Machine-learning estimates, not calculations

compound  functional  remark  work of separation [J/m²]
P-62m Pd2Si(11-21) on P-6m2 LiPd(0001)  ML-estimated r²SCAN+rVV10  -  2.9
film of HfW2(110) (Fd-3m) on CuGaS2(110) (I-42d)  ML-estimated r²SCAN+rVV10  this method failed a lab check: work of separation  3.1
film of TaON(100) (P21/c) on Ba4As2O(001) (I4/mmm)  ML-estimated r²SCAN+rVV10  -  1
Ag(111)/B-terminated MgB2(10−14) interface  ML-estimated r²SCAN+rVV10  this method has passed no lab check, and failed one on pairs that react  1.8
film of Ta2Si(101) (I4/mcm) on RbTbS2(10-11) (R-3m)  ML-estimated r²SCAN+rVV10  this method failed a lab check: work of separation  1.1
film of Co(110) (Fm-3m) on GaF3(01-12) (R-3c)  ML-estimated r²SCAN+rVV10  this method failed a lab check: work of separation  0.8
film of NdSe(100) (Fm-3m) on LaCu2(10-11) (P6/mmm)  ML-estimated r²SCAN+rVV10  -  1.3
P63/mmc V2AlC(0001) on Fm-3m YN(100)  ML-estimated r²SCAN+rVV10  this method failed a lab check: work of separation  2.1
Ta(110)/Sc2Si2O7(110) interface  ML-estimated r²SCAN+rVV10  this method failed a lab check: a work of adhesion's change between two substrates  1.6
film of Pt(110) (Fm-3m) on Cu3TaSe4(110) (P-43m)  ML-estimated r²SCAN+rVV10  this method failed a lab check: work of separation  2.1
Pm-3m NdHg(111) on P-31m SrSb2O6(11-20)  ML-estimated r²SCAN+rVV10  this method failed a lab check: work of separation  3.4
Ibam V6Si5(011) on Fd-3m LaRh2(110)  ML-estimated r²SCAN+rVV10  -  3.7
film of InTe(100) (Fm-3m) on VP(10-10) (P63/mmc)  ML-estimated r²SCAN+rVV10  -  1
film of SrSn(010) (Cmcm) on Mo5Si3(110) (I4/mcm)  ML-estimated r²SCAN+rVV10  -  1.4
Cmcm Nb2B3(010) on Fm-3m SrO(100)  ML-estimated r²SCAN+rVV10  this method failed a lab check: work of separation  0.9
film of Ag2F(01-11) (P-3m1) on BP(110) (F-43m)  ML-estimated r²SCAN+rVV10  this method failed a lab check: work of separation  1.7
film of Ti3Al(0001) (P63/mmc) on C(0001) (P63/mmc)  ML-estimated r²SCAN+rVV10  -  1.2
film of Ba2Nb5O9(001) (P4/mmm) on YSi2(11-20) (P6/mmm)  ML-estimated r²SCAN+rVV10  -  1.2
film of Nb6C5(021) (C2/m) on HfIr3(100) (Pm-3m)  ML-estimated r²SCAN+rVV10  -  4.4
film of C(0001) (P63/mmc) on CuGaS2(110) (I-42d)  ML-estimated r²SCAN+rVV10  this method failed a lab check: work of separation  0.3
R-3m Y2C(0001) on Pm-3m Sc3InN(110)  ML-estimated r²SCAN+rVV10  -  1.5
P4/mbm Ta3B2(110) on P63/mmc Tl(10-11)  ML-estimated r²SCAN+rVV10  -  2.2
Fm-3m Ir(111) on C2/c SnNb2O6(100)  ML-estimated r²SCAN+rVV10  this method failed a lab check: work of separation  1.4
Ta(110)/CdF2(111) interface  ML-estimated r²SCAN+rVV10  this method failed a lab check: a work of adhesion's change between two substrates  2
film of TaB2(10-12) (P6/mmm) on Mo3Si(100) (Pm-3n)  ML-estimated r²SCAN+rVV10  -  4.2
Zn(0001)/CaF2(111) interface  ML-estimated r²SCAN+rVV10  this method failed a lab check: a work of adhesion's change between two substrates  0.4
Immm Na2PtO2(010) on P4/nmm SrHCl(001)  ML-estimated r²SCAN+rVV10  -  0.4
film of Hf(0001) (P63/mmc) on CuGaSe2(101) (I-42d)  ML-estimated r²SCAN+rVV10  this method failed a lab check: work of separation  2.5
C2/m CoGe(001) on P-3m1 HfTe2(0001)  ML-estimated r²SCAN+rVV10  -  1.3
I41/a AgTcO4(112) on Pnma YF3(101)  ML-estimated r²SCAN+rVV10  -  0.7
film of Mo2GaC(0001) (P63/mmc) on Ta(110) (Im-3m)  ML-estimated r²SCAN+rVV10  -  5.9
I4/mmm ZrAl3(101) on R-3m KErS2(10-14)  ML-estimated r²SCAN+rVV10  this method failed a lab check: work of separation  1